Output of a DFT surrogate

With ML-r²SCAN+U, we obtain for Al3 In1 O8 Zn2 [R$\bar{3}$m] a Pugh's ratio B/G of 2.11. With ML-DFT (r2SCAN), we obtain for Ag2GeO3 [Pnn2] a Pugh's ratio B/G of 5.40. With ML-DFT (r2SCAN), we obtain for Cs1 Nb1 Nd2 O6 [C2/m] a Pugh's ratio B/G of 2.15. With ML-DFT (r2SCAN), we obtain for Co12Si5 [P31m] a Pugh's ratio B/G of 2.31. Calculations on Ru2 Sr1 Y1 Zn1 [Imm2] with ML-DFT (r2SCAN) yield a Pugh's ratio B/G of 2.56. With ML-r²SCAN+U, we obtain for MnV2O2(CrO4)2 [P21/c] a Pugh's ratio B/G of 1.95. Calculations on Nb9 Sc4 W3 Zr2 [R$\bar{3}$m] with ML-DFT (r2SCAN) yield a Pugh's ratio B/G of 3.33. Calculations on Ga1 K3 Na3 P4 [Cmcm] with ML-DFT (r2SCAN) yield a Pugh's ratio B/G of 1.66. Calculations on Ca1 Fe1 O4 V1 [C2/m] with ML-r²SCAN+U yield a Pugh's ratio B/G of 2.78. With ML-DFT (r2SCAN), we obtain for In1 Ni1 Sc4 [P$\bar{6}$m2] a Pugh's ratio B/G of 2.06. With ML-DFT (r2SCAN), we obtain for Bi6 Ca1 Fe1 Ir6 [P$\bar{6}$] a Pugh's ratio B/G of 3.58. Calculations on As3 Hf1 S4 Sc8 [R$\bar{3}$m] with ML-r²SCAN+rVV10 yield a Pugh's ratio B/G of 1.62. Calculations on La3Mg32Ga8Pd [R-3m] with ML-DFT (r2SCAN) yield a Pugh's ratio B/G of 1.43. Calculations on Dy6HfS8 [Fm-3m] with ML-DFT (r2SCAN) yield a Pugh's ratio B/G of 1.78. With ML-DFT (r2SCAN), we obtain for Mn2YMgS4 [P2/m] a Pugh's ratio B/G of 1.83. Calculations on Ca11 Pd1 Sr1 [C2/m] with ML-DFT (r2SCAN) yield a Pugh's ratio B/G of 2.21. Calculations on Hf4 Mn1 Zn3 [P4/mmm] with ML-DFT (r2SCAN) yield a Pugh's ratio B/G of 2.07. With ML-r²SCAN+rVV10, we obtain for In2 La3 Te1 [Immm] a Pugh's ratio B/G of 2.70. With ML-DFT (r2SCAN), we obtain for Ba2PtSnO6 [P21] a Pugh's ratio B/G of 2.07. With ML-DFT (r2SCAN), we obtain for P4 Sc5 Se1 [Immm] a Pugh's ratio B/G of 1.41. Calculations on Ge2 Mg6 Pt1 [F$\bar{4}$3m] with ML-DFT (r2SCAN) yield a Pugh's ratio B/G of 1.89. Calculations on Rb3 Sr1 [Immm] with ML-DFT (r2SCAN) yield a Pugh's ratio B/G of 2.12. With ML-DFT (r2SCAN), we obtain for La1 Mo1 N3 [R3c] a Pugh's ratio B/G of 3.36. Calculations on Ba1 H2 O2 [C2/c] with ML-DFT (r2SCAN) yield a Pugh's ratio B/G of 2.46. With ML-r²SCAN+U, we obtain for Ge4 Mg1 O8 Pb2 [Fm$\bar{3}$m] a Pugh's ratio B/G of 2.79. With ML-DFT (r2SCAN), we obtain for SbCl3 [P63/m] a Pugh's ratio B/G of 1.66. With ML-DFT (r2SCAN), we obtain for TiNbVZn [P4mm] a Pugh's ratio B/G of 3.15. With ML-DFT (r2SCAN), we obtain for Ni5 O1 [P6/mmm] a Pugh's ratio B/G of 2.71. With ML-r²SCAN+U, we obtain for ZnCoSnF6 [P312] a Pugh's ratio B/G of 3.48. Calculations on Pd1 Ti3 [P2$_{1}$/m] with ML-DFT (r2SCAN) yield a Pugh's ratio B/G of 2.99. Calculations on Mg1 Pt3 [C2/m] with ML-DFT (r2SCAN) yield a Pugh's ratio B/G of 2.60. Calculations on Ca7Sc3InCu3 [Pm-3n] with ML-DFT (r2SCAN) yield a Pugh's ratio B/G of 1.97.